Rough figures, taken from calculations and perturbed at random

At the approximate hybrid DFT (HSE06) level, a B-on-Si substitution (BSi) in 4H-silicon carbide shows an E(0/-) - E_VBM of -0.02 eV.

At the approximate hybrid DFT (HSE06) level, a Zr-on-Y substitution paired with a Ca-on-Y substitution (ZrY–CaY) in cubic yttrium oxide (space group Ia-3, #206) shows an E_CBM - E(+/0) of 5.75 eV.

According to approximate hybrid DFT (HSE06), the F interstitial paired with substitutional P (F_{i}–P_{Ge}) in germanium-I has a binding energy of the complex (P_{Ge}^{•} + F_{i}′ -> (P_{Ge}-F_{i})^{×}, positive means attraction) of 0.35 eV.

According to approximate hybrid DFT (HSE06), a Sn-on-Hf substitution paired with a Ca-on-Hf substitution (SnHf–CaHf) in baddeleyite-type hafnium oxide (remark: the host may rearrange around Ca_Hf–Sn_Hf(0); the host may rearrange around Ca_Hf(0)) has a binding energy of the complex (neutral pair from neutral constituents, positive means attraction) of 0.01 eV.

According to approximate hybrid DFT (HSE06), a S-on-O substitution paired with a Cl-on-O substitution (SO–ClO) in monoclinic gallium oxide has a binding energy of the complex (neutral pair from neutral constituents, positive means attraction) of -0.05 eV.

According to approximate hybrid DFT (HSE06), Ga on the As site paired with Ga on the As site (GaAs–GaAs) in cubic gallium arsenide has an E(0/-) - E_VBM of 0.11 eV.

At the approximate hybrid DFT (HSE06) level, a La-on-Zr substitution paired with a F-on-O substitution (LaZr–FO) in tetragonal zirconium silicate (space group I4_1/amd, #141) shows a binding energy of the complex (p-type limit, EF = Ev, positive means attraction) of 0.06 eV.

At the approximate hybrid DFT (HSE06) level, a vacancy of Ge next to interstitial H in alpha-quartz GeO2 (space group P3121) (remark: v_Ge–H_i(-3) may not be converged; v_Ge–H_i can rearrange into a lower defect) shows an E(-/3-) - E_VBM of 3.7 eV.

According to approximate hybrid DFT (HSE06), a N-on-O substitution (NO) in cuprite (cuprous oxide) has an E(+/0) - E_VBM of 0.42 eV.

According to approximate DFT (r2SCAN), V_{Al}-mediated Fe_{Al} diffusion in zinc-blende aluminum arsenide (space group F-43m, #216) (triply negative, unpaired electrons: 5) has a 3D migration energy barrier Em of 1.43 eV.

At the approximate hybrid DFT (HSE06) level, the F interstitial paired with the F interstitial (F_{i}–F_{i}) in wurtzite gallium nitride shows an E(-/2-) - E_VBM of 2.06 eV.

According to approximate hybrid DFT (HSE06), the H interstitial paired with a Mg-on-Si substitution (H_{i}–Mg_{Si}) in α-quartz silica (space group P3_221, #154) (remark: the host may rearrange around Mg_Si–H_i(+1); the host may rearrange around Mg_Si(0)) has a binding energy of the complex (Mg_{Si}^{×} + H_{i}^{•} -> (Mg_{Si}-H_{i})^{•}, positive means attraction) of 2 eV.

At the approximate hybrid DFT (HSE06) level, substitutional Ga paired with substitutional Au (GaSi–AuSi) in diamond cubic silicon (space group Fd-3m, #227) shows a binding energy of the complex (EF = Ev + Eg/2, positive means attraction) of 0.83 eV.

At the approximate hybrid DFT (HSE06) level, the N self-interstitial paired with a B-on-Al substitution (N_{i}–B_{Al}) in wurtzite aluminum nitride (space group P6_3mc, #186) shows an E(2+/+) - E_VBM of 1.59 eV.

According to approximate DFT (r2SCAN), diffusion of interstitial N in zircon-type hafnium silicate (space group I4_1/amd, #141) (triply negative) has a migration barrier height along [0 1 0] of 1.55 eV.

At the approximate hybrid DFT (HSE06) level, Ca on Al's site next to Ga on Al's site in α-Al2O3 (space group R-3c) shows an E(+/0) - E_VBM of 0.93 eV.

At the approximate hybrid DFT (HSE06) level, diffusion of interstitial Na in zinc-blende ZnS (space group F-43m, #216) (singly positive) shows a 3D migration energy barrier Em of 0.8 eV.

At the approximate hybrid DFT (HSE06) level, an Y-on-Ti substitution paired with a N-on-O substitution (YTi–NO) in anatase titanium dioxide (remark: N_O–Y_Ti(+4) has rearranged away from the named sites; N_O–Y_Ti(+4) may not be converged; the host may rearrange around N_O–Y_Ti(+4)) shows an E(4+/+) - E_VBM of 2.43 eV.

At the approximate hybrid DFT (HSE06) level, N on the B site paired with an Al-on-B substitution (NB–AlB) in hexagonal boron nitride (remark: some electrons of Al_B–N_B(-2) may be the host's own; the host may rearrange around Al_B–N_B(-2); some electrons of Al_B(-2) may be the host's own) shows a binding energy of the complex (Al_{B}′′ + N_{B}^{×} -> (Al_{B}-N_{B})′′, positive means attraction) of 0.83 eV.

According to approximate hybrid DFT (HSE06), a Ti-on-Mo substitution (TiMo) in 2H-molybdenum disulfide (space group P6_3/mmc, #194) has an E(-/2-) - E_VBM of 0.13 eV.

According to approximate hybrid DFT (HSE06), diffusion of interstitial Ar in rhombohedral lithium tantalate (space group R3c, #161) (net charge 0) has a 3D migration energy barrier Em of 2.9 eV.

According to approximate hybrid DFT (HSE06), an O vacancy paired with a F-on-O substitution (VO–FO) in monoclinic zirconia (remark: at or just beyond a band edge in HSE06) has an E(-/2-) - E_VBM of 4.87 eV.

At the approximate DFT (r2SCAN) level, Mn migration by the vacancy mechanism in Pt (space group Fm-3m) (fcc, on Pt's site, paired with a vacancy of Pt) (remark: In r2SCAN the guest polarises the host, so that the supercell has 16 Bohr magnetons at the lowest form, and 8 at the saddle) shows a 3D migration energy barrier Em of 1.2 eV.

At the approximate DFT (r2SCAN) level, diffusion of interstitial Ar in ordered crystalline IGZO (space group P2/m, #10) (net charge 0) shows a migration barrier height along [0 1 0] of 0.34 eV.